Surrogate-model predictions

Within surrogate r²SCAN+rVV10, Ag₂SO₄ (001) with a RuSb₂ (010) overlayer is found to have an interfacial work of separation of 1.1 J m⁻².